VCrGeO6 (space group P42nm, No. 102) by ML-r2SCAN+U => formation energy from the elements -2.17 eV atom⁻¹
BaCuBi (space group P-6m2, No. 187), (0001) facet by ML-r2SCAN+rVV10 => work function Φ 1.54 eV
LiThAgAs2 (space group P-3m1) by ML-r²SCAN => ε_∞ (r2SCAN) 13.3
Cs6Au3I2Br (space group C2/m, No. 12) by ML-r2SCAN+rVV10 => average electron effective mass 0.62 m0
cubic NaF(100)/tetragonal Bi2O2Se(101) heterostructure, lattice match 3 by ML-r2SCAN+rVV10 with HSE06 band edges => E_v(NaF) - E_v(Bi2O2Se) -4.02 eV
Fr3Y3PuS8 (space group Amm2, No. 38) by ML-HSE => estimated energy gap 1.95 eV
glassy cobalt-oxygen-hydrogen (28 at.% Co, 45 at.% O and 27 at.% H, 2.204 g/cc) by ML-r2SCAN+rVV10 (remark: a learned potential made the glass) => Young's modulus 105 GPa
LaIr5 deposited on 3C-SiC(110) by ML-r²SCAN => interfacial energy σ 0.92 J/m²
glassy Si17.3Sc11.9Mg9.2O61.6 by ML-r²SCAN (remark: a learned potential made the glass) => energy of formation -3.16 eV atom⁻¹
P4/nmm SrHCl(001) on P63/mmc V2GaC(0001) by ML-r2SCAN+rVV10 (remark: this method failed a lab check) => work of interfacial separation 1.18 J/m²
Li3GaF6 (space group Pna21, No. 33) by ML-r²SCAN => average electron effective mass 0.75 m0
B2 RhBe by ML-r2SCAN+rVV10 => bulk elastic modulus 230 GPa
TiO2 (space group Pbca), interstitial B by an ML model of the study of a defect (r2SCAN, against HSE06's band edges) (remark: further charges may be stable) => defect formation energy at mid-gap under the most favorable growth conditions -2.69 eV
Sr6CoAg5 (space group Cmmm, No. 65), (0 1 0) facet by ML-r²SCAN => E_surf 0.49 J/m²
InFe2Co2Bi3O12 (space group P3m1, No. 156) by ML-HSE => estimated energy gap 2.71 eV
melt-quenched amorphous nickel-iridium-phosphorus (58 at.% Ni, 22 at.% Ir and 20 at.% P) by ML-r²SCAN (remark: a learned potential made the glass) => formation energy E_f -0.20 eV atom⁻¹